Properties predicted by machine learning for materials that may not exist:

ML-r2SCAN+rVV10 predicts that cubic Ta(110) on top of cubic Cu₃TaS₄(100) (remark: this method failed a lab check) has a work of separation of 2.33 J/m².

ML-DFT (r2SCAN) predicts that an isolated Sc solute atom in face-centered cubic Pt has a heat of solution from its element of -4.37 eV.

ML-r2SCAN with HSE06 band edges gives Ca3Au on 4H-SiC(000-1) (remark: this method failed a lab check) an electron barrier of 2.38 eV.

ML-r2SCAN+rVV10 gives melt-quenched amorphous zirconium tantalum hafnium oxide (Ta/(Zr+Ta+Hf) = 0.37, Hf/(Zr+Ta+Hf) = 0.04) (remark: a learned potential made the glass) a density of 6.68 g/cm³.

ML-PBE0 gives Ca₄TiSn₃Si₄O₂₀ (P1̄) a static dielectric constant of 15.7.

ML-DFT (r2SCAN) gives CaHfN₂ (P6₃mc) (remark: without LO-TO splitting) a highest zone-center phonon of 666 cm-1.

ML-hybrid DFT (HSE06) predicts that substitutional N on the O site (NO) in GaTaO₄ (P2/c) (remark: further charges may be stable) has a transition level above valence band (0/-1) of 2.25 eV.

ML-DFT (r2SCAN) gives MgZr₂Mn (P4/mmm) a plasma frequency of 3.34 eV.

an ML model of a dielectric-dependent hybrid + SOC gives Ba0.5Pb0.5HfO3/SrSnO3 on PrScO3(001) (remark: this method failed a lab check) a hole barrier from the first layer into the second of 1.14 eV.

ML-hybrid DFT (HSE06) gives LiGa₃Te₅ (P2₁3) an estimated band gap of 1.79 eV.

ML-DFT (r2SCAN) predicts that As and Mn on each other's sites in Mn3Co3As2P2 (P4/m) (charge: 0) has an energy to exchange two nearby atoms of 2.66 eV.

ML-r2SCAN+rVV10 predicts that vacancy-ordered double perovskite Cs₂PtI₆ has an electron effective mass of 0.38 m_e.